Approximate values from a learned model for possibly hypothetical materials.

V₃B₂/AlGaN₂(0001) Schottky contact
functional: ML-r²SCAN with HSE06 band edges
remark: this method failed a lab check
n-type barrier height: 1.13 eV

(10-11)-oriented rhombohedral Mn₃CoLu₂ surface [#166]
functional: ML-r2SCAN
E_vac − E_F: 2.92 eV